1. Co3Si on amorphous HfSiO4: ML-r2SCAN (remark: a learned potential made the glass) ideal work of separation with unrelaxed surfaces 0.96 J/m^2
2. crystalline Ti3Ir/amorphous Al2O3 interface: ML-r2SCAN (remark: a learned potential made the glass) ideal work of separation with unrelaxed surfaces 4.01 J/m^2
3. crystalline AlAu/amorphous Al2O3 interface: ML-r2SCAN (remark: a learned potential made the glass) ideal work of separation with unrelaxed surfaces 1.73 J/m^2
4. crystalline MoTaN2/amorphous ZrO2 interface, with 4.5 O/nm² at the interface: ML-r2SCAN (remark: a learned potential made the glass) ideal work of separation with unrelaxed surfaces 4.55 J/m^2
5. Pt3Sn/amorphous HfSiO4 interface: ML-r2SCAN (remark: a learned potential made the glass) ideal work of separation with unrelaxed surfaces 0.56 J/m^2
6. crystalline Zr3W/amorphous Al2O3 interface, with 7 O/nm² at the interface: ML-r2SCAN (remark: a learned potential made the glass) ideal work of separation with unrelaxed surfaces 2.44 J/m^2
7. Zr3Ti/amorphous HfO2 interface: ML-r2SCAN (remark: a learned potential made the glass) ideal work of separation with unrelaxed surfaces 3.86 J/m^2
8. crystalline TaW/amorphous ZrO2 interface: ML-r2SCAN (remark: a learned potential made the glass) ideal work of separation with unrelaxed surfaces 3.58 J/m^2
9. crystalline Hf3WN4/amorphous Al2O3 interface, with 2 O/nm² at the interface: ML-r2SCAN (remark: a learned potential made the glass) ideal work of separation with unrelaxed surfaces 3.74 J/m^2
10. crystalline Mo3WN4/amorphous SiO2 interface: ML-r2SCAN (remark: a learned potential made the glass) ideal work of separation with unrelaxed surfaces 0.99 J/m^2
11. Ta3Cr on amorphous ZrO2 with 7 O/nm² between them: ML-r2SCAN (remark: a learned potential made the glass) ideal work of separation with unrelaxed surfaces 3.08 J/m^2
12. CaSc/amorphous Al2O3 interface: ML-r2SCAN (remark: a learned potential made the glass) ideal work of separation with unrelaxed surfaces 3.28 J/m^2
13. crystalline Ta3Pb on amorphous Al2O3: ML-r2SCAN (remark: a learned potential made the glass) ideal work of separation with unrelaxed surfaces 2.04 J/m^2
14. crystalline AuNb/amorphous Al2O3 interface, with 2 O/nm² at the interface: ML-r2SCAN (remark: a learned potential made the glass) ideal work of separation with unrelaxed surfaces 2.40 J/m^2
15. Sr3Ir on amorphous ZrO2 with 4.5 O/nm² between them: ML-r2SCAN (remark: a learned potential made the glass) ideal work of separation with unrelaxed surfaces 3.01 J/m^2
16. crystalline Hf3VN4/amorphous HfSiO4 interface: ML-r2SCAN (remark: a learned potential made the glass) ideal work of separation with unrelaxed surfaces 0.90 J/m^2
17. crystalline OsC/amorphous Al2O3 interface, with 2 O/nm² at the interface: ML-r2SCAN (remark: a learned potential made the glass) ideal work of separation with unrelaxed surfaces 1.87 J/m^2
18. crystalline NbTa/amorphous HfO2 interface: ML-r2SCAN (remark: a learned potential made the glass) ideal work of separation with unrelaxed surfaces 3.16 J/m^2
19. crystalline CuTa on amorphous HfSiO4: ML-r2SCAN (remark: a learned potential made the glass) ideal work of separation with unrelaxed surfaces 2.21 J/m^2
20. crystalline Zr3HfN4 on amorphous Al2O3: ML-r2SCAN (remark: a learned potential made the glass) ideal work of separation with unrelaxed surfaces 1.28 J/m^2
21. HfTa/amorphous ZrO2 interface, with 7 O/nm² at the interface: ML-r2SCAN (remark: a learned potential made the glass) ideal work of separation with unrelaxed surfaces 3.30 J/m^2
22. MoSi/amorphous Al2O3 interface: ML-r2SCAN (remark: a learned potential made the glass) ideal work of separation with unrelaxed surfaces 1.13 J/m^2
23. largely disordered ReTl/amorphous HfSiO4 interface: ML-r2SCAN (remark: a learned potential made the glass) ideal work of separation with unrelaxed surfaces 0.42 J/m^2
24. RuTi on amorphous ZrO2: ML-r2SCAN (remark: a learned potential made the glass) ideal work of separation with unrelaxed surfaces 3.49 J/m^2